Estimates for ideal, clean interfaces

Formula, Method, Remark, Work of separation [J/m²]
P4/mmm PdHg(101) with a Cmcm Pd3S(001) overlayer, estimated r2SCAN+rVV10, -, 1.97
CuPd(110)/rhombohedral trifluoride-type AlF3(01−12), estimated r2SCAN+rVV10, this method failed a lab check: a work of adhesion's change between two substrates, 0.36